Estimates for ideal, clean interfaces

Compound	Method	Remark	Work of separation [J m-2]
NdPt₂ (110) (Fd-3m) on a ZnTe (110) (F-43m) substrate	estimated r2SCAN+rVV10	this method failed a lab check: work of separation	1.36
V₆Si₅ (010) (Ibam) on a SrO (100) (Fm-3m) substrate	estimated r2SCAN+rVV10	this method failed a lab check: work of separation	1.25
MgF₂ (100) (P4₂/mnm) on a LaTaO₄ (001) (P2₁/c) substrate	estimated r2SCAN+rVV10	-	1.04
Ag₂BaSnSe₄ (001) (I222) on a GdTaO₄ (010) (P2/c) substrate	estimated r2SCAN+rVV10	-	0.52
LaMg₂ (100) (Fd-3m) on a LaMg₃ (111) (Fm-3m) substrate	estimated r2SCAN+rVV10	-	1.64
MgAl₂C₂ (10-11) (P-3m1) on a Gd₃NbO₇ (111) (Cmcm) substrate	estimated r2SCAN+rVV10	-	1.86
ThGe (100) (Fm-3m) on a HoMg (100) (Pm-3m) substrate	estimated r2SCAN+rVV10	-	2.07
RbIO₃ (11-20) (R3m) on a Bi₂Al₄O₉ (010) (Pbam) substrate	estimated r2SCAN+rVV10	-	0.25
P6/mmm YSi2(11-20) on R3c BaB2O4(11-20)	estimated r2SCAN+rVV10	this method failed a lab check: work of separation	1.21
ZrO₂ (100) (Pca2₁) on a BaSiF₆ (10-10) (R-3m) substrate	estimated r2SCAN+rVV10	-	0.76
W (110) (Pm-3n) on a Pt₃Ge₂ (100) (Pnma) substrate	estimated r2SCAN+rVV10	-	4.69
TiNiSn (100) (F-43m) on a SrTiO₃ (100) (Pm-3m) substrate	estimated r2SCAN+rVV10	-	1.75